Estimates from a network trained on simulations for possibly hypothetical materials (not first-principles results)

ML-r²SCAN gives Hg₃Sn₄MgBa₂ in P4̄m2 a maximum plasma energy ħω_p of 4.6 eV. ML-r2SCAN+U and HSE06 gives CuMn₂P₂O₈ in P6̄2m a highest polar LO phonon frequency of 1178 1/cm. ML-r²SCAN predicts that Al₃PdMg₂ in R3̄m has an imaginary part of the interband dielectric function at 2 eV of 24. ML-r²SCAN gives CaPtO3 in C2 a Debye temperature from the mean phonon frequency of 696 K. ML-r²SCAN predicts that Ga₃Rh₂Sc₂ in C2/m has a hyperbolic bandwidth of 0.00 eV. ML-r2SCAN shifted to the HSE06 gap predicts that LaCrO₅H in I4̄ has an estimated excess of the optical onset over the energy gap of 0.12 eV. ML-r²SCAN gives Ga3Al5N8 in I-43m (at 300 K) a four-phonon percentage of the total scattering rate of heat-carrying phonons of 1.7. ML-r2SCAN with HSE06 band edges predicts that ZrPd3 on Si(111), with segregated As (remark: this method failed a lab check) has a hole Schottky barrier of 0.7 eV. ML-r²SCAN predicts that SnInPd₃Se₂ in R3̄m has a heat capacity per unit mass at constant volume and 298 K of 0.24 J/(g K). ML-r2SCAN+rVV10 gives Ga₂MnS₄ in I4̄2m (at 300 kelvin) a median mean free path (MFP) of heat-conducting phonons of 108 nm. ML-r2SCAN+rVV10 shifted to the HSE06 gap gives C24H24Cl6Co2N4O8 in P-1 a direct-transition absorption onset at α = 10 × 10⁴ cm⁻¹ of 4.3 eV. ML-r2SCAN+rVV10 predicts that SnBiTi₂ in R3̄m has a hyperbolic bandwidth of 0.00 eV. ML-r2SCAN with HSE06 band edges gives the O vacancy in SrTi₄P₆O₂₄ in R3̄ (under the most favorable growth conditions for the defect) (remark: further charges may be stable) a formation energy E_f of the defect with charge +2 for a Fermi level at the top of the valence band of -4.8 eV. ML-r²SCAN predicts that In7Ga8CuAu4 in P42/mcm has an absorptance averaged over the solar spectrum in the opaque limit of 17 %. ML-r2SCAN+U predicts that perovskite CrPrO₃ has a phonon cut-off frequency ν_max of 716 1/cm. ML-r²SCAN gives SnRh₂Ca₂ in P4mm a (ρλ)_max (worst transport axis) of 44 ×10⁻¹⁶ Ω m². ML-r²SCAN predicts that Ga6Co9Sn2Ge4Rh3 in C2 has an energy by which FM order is favored over the best competing order of -6 meV per magnetic atom. ML-r2SCAN+rVV10 shifted to the HSE06 gap gives C12H18O2S in P-1 a long-wavelength Δn of 0.17. ML-r²SCAN predicts that TiPoO₄ in P2/c has a vibrational contribution to the free energy at 100 K of 60 meV/atom. ML-r²SCAN predicts that Au₃PtNi₂CuCo in I4̄2m has a volume dependence of the magnetic moment, ∂ln m/∂ln V of 0.5. ML-r²SCAN predicts that ZnAg₂GeSe₂S₂ in Fmm2 (at 300 kelvin) has a phonon frequency at which cumulative κ_lat reaches 90% of the total of 125 1/cm. ML-r²SCAN predicts that SnOs₃O₈ in P4̄3m has a largest squared electromechanical coupling coefficient for thickness vibration of 0.4 %. ML-r2SCAN+U and HSE06 predicts that IrMg₂Na₃O₆ in C2/m has a highest polar LO phonon frequency of 687 1/cm. ML-r²SCAN gives Lu4TaFeIr2Rh2 in Amm2 a reflectivity (450 nm) of 48 %.